Estimates, from a fitted model

ML-estimated band gap [electron volts]
NaSnPtO3F: 2.42
SrGdAgTe3: 1.46
Tl4As2Se11: 1.33
SnP2: 0.88
InGa7Sb8: 0.60
Al0.97Rh0.03S2NCl4: 2.95
AlBrO (P4/nmm): 6.34
OSTi: 1.18
Lu2Mg2O5: 5.91
Hg0.94Mn0.06Ba2CuO4.07: 1.56
Bi0.46Sb1.54Se2.4S0.6: 1.03
TeO1.7N0.3: 3.32
Ni11P6O26: 4.77
La4Ge3Sb2Se15: 1.48
cubic Ga0.96Cr0.04Mo4Se4Te4 (#216): 0.28
Cu2ZnSn0.4Ge0.6S4: 1.84
Nd3P3.2Te0.8: 0.71
Lu0.99Er0.01NaS2: 3.99
Yb2Nd2EuO7: 3.85
Sr4GeAs4: 1.01
LaO3: 2.74
LiCo0.2Mn0.8O2.058: 1.63
Cs2CdSnSe4: 2.31
Mn2TlGaTe4: 1.16